Machine-learning estimates, not calculations

rock-salt MgO(100) grown on orthorhombic Ag3PS4(100)
functional: ML-r2SCAN+rVV10
interfacial work of separation: 0.5 J m⁻²

Pm-3m HoTl(111) on 6H SiC(0001)A
functional: ML-r2SCAN+rVV10
remark: this method failed a lab check: work of separation
interfacial work of separation: 3.5 J m⁻²

α-Ga(001) grown on fcc Pt(110)
functional: ML-r2SCAN+rVV10
interfacial work of separation: 4.3 J m⁻²

hexagonal Nb2AlC(10-10) grown on hexagonal Ti2GaC(10-10)
functional: ML-r2SCAN+rVV10
interfacial work of separation: 4.8 J m⁻²

P6/mmm YCu5(11-21) on Cmce P(010)
functional: ML-r2SCAN+rVV10
remark: this method failed a lab check: work of separation
interfacial work of separation: 1.6 J m⁻²

Zr(0001)–MoSi-ended A15-type Mo3Si(001) interface
functional: ML-r2SCAN+rVV10
remark: this method has passed no lab check, and failed one on pairs that react
interfacial work of separation: 4 J m⁻²

hexagonal WC(10-11) grown on tetragonal Hf3Si2(100)
functional: ML-r2SCAN+rVV10
interfacial work of separation: 4.4 J m⁻²

orthorhombic CaTi2O4(001) grown on fcc Rh(111)
functional: ML-r2SCAN+rVV10
interfacial work of separation: 2.6 J m⁻²

Pm-3m BaNbO3(111) on Fm-3m BaF2(111)
functional: ML-r2SCAN+rVV10
remark: this method failed a lab check: work of separation
interfacial work of separation: 0.7 J m⁻²

hexagonal Cd(10-11) grown on rhombohedral Ca2AsI(10-11)
functional: ML-r2SCAN+rVV10
remark: this method failed a lab check: work of separation
interfacial work of separation: 0.7 J m⁻²

Pm-3n Nb3Sn(111) on Pm-3m MgPd(100)
functional: ML-r2SCAN+rVV10
interfacial work of separation: 3.5 J m⁻²

P4/nmm NdOBr(001) on F-43m ZnSe(110)
functional: ML-r2SCAN+rVV10
interfacial work of separation: 0.2 J m⁻²